At the ML-r2SCAN meta-GGA level, SrB12C2 in Imma shows a hole mass of 0.70 m_e.

At the ML-r2SCAN+rVV10 level, C<sub>16</sub>H<sub>22</sub>N<sub>2</sub>O<sub>4</sub>Se in P1, #1 shows a hole mass of 10.5 m_e.

According to ML-r2SCAN+rVV10, AsAuNaO<sub>2</sub>S in C2/m, #12 has a hole mass of 0.87 m_e.

According to ML-r2SCAN+rVV10, AuCuF<sub>5</sub> in C2/c, #15 has a hole mass of 5.7 m_e.

According to ML-r2SCAN meta-GGA, As<sub>3</sub>H<sub>4</sub>Li<sub>6</sub>NaRa<sub>3</sub> in Cmcm, #63 has a hole mass of 0.83 m_e.

At the ML-r2SCAN+rVV10 level, NSbSr<sub>2</sub>Zn in P2<sub>1</sub>/m, #11 shows a hole mass of 0.244 m_e.

According to ML-r2SCAN+rVV10, Se<sub>3</sub>SnSr in Pnma, #62 has a hole mass of 0.75 m_e.

According to ML-r2SCAN meta-GGA, As<sub>4</sub>BiNbO<sub>14</sub> in P2<sub>1</sub>/c, #14 has a hole mass of 4.7 m_e.

According to ML-r2SCAN+rVV10, AgNbO<sub>3</sub> in R-3, #148 has a hole mass of 2.81 m_e.

According to ML-r2SCAN+rVV10, Rb3Re2OBr10 in I4/mmm has a hole mass of 3.7 m_e.

At the ML-r2SCAN meta-GGA level, GdLiO<sub>4</sub>Si in Pnma, #62 shows a hole mass of 3.5 m_e.

According to ML-r2SCAN+U, Cs<sub>2</sub>O<sub>10</sub>Ti<sub>3</sub>Y<sub>2</sub> in P-1, #2 has a hole mass of 5.0 m_e.

At the ML-r2SCAN+U level, F<sub>18</sub>Ni<sub>7</sub>Ra<sub>2</sub> in P-1, #2 shows a hole mass of 16.0 m_e.

At the ML-r2SCAN+rVV10 level, Br<sub>3</sub>Cl<sub>8</sub>CsTi<sub>3</sub> in C2/c, #15 shows a hole mass of 11.2 m_e.

At the ML-r2SCAN+rVV10, averaged at 300 K level, Al<sub>2</sub>O<sub>12</sub>Sn<sub>3</sub>Zn<sub>4</sub> in Pnma, #62 shows a mean hole mass of 3.6 mₑ.

According to ML-r2SCAN meta-GGA, BO<sub>6</sub>RbSi<sub>2</sub> in I4<sub>1</sub>/acd, #142 has a hole mass of 5.7 m_e.

At the ML-r2SCAN+rVV10 level, C<sub>5</sub>H<sub>8</sub>O<sub>7</sub>P<sub>2</sub>S<sub>2</sub> in C2/c, #15 shows a hole mass of 6.7 m_e.

According to ML-r2SCAN meta-GGA, AlAs<sub>2</sub>Rb<sub>3</sub> in Ibam, #72 has a hole mass of 1.49 m_e.

At the ML-r2SCAN meta-GGA level, KPbS<sub>9</sub>Sb<sub>5</sub> in P2<sub>1</sub>/c, #14 shows a hole mass of 1.74 m_e.

At the ML-r2SCAN+rVV10 level, Ca2BrI3 in R-3m shows a hole mass of 1.27 m_e.

According to ML-r2SCAN meta-GGA, BiNaO<sub>4</sub>Th in P2<sub>1</sub>/m, #11 has a hole mass of 2.07 m_e.

At the ML-r2SCAN meta-GGA level, AgF<sub>6</sub>Pt in C2/m, #12 shows a hole mass of 4.2 m_e.

According to ML-r2SCAN meta-GGA, KO<sub>6</sub>SbSe in P312, #149 has a hole mass of 11.6 m_e.

According to ML-r2SCAN+U+rVV10, CdCl<sub>2</sub> in R-3m, #166 has a hole mass of 2.38 m_e.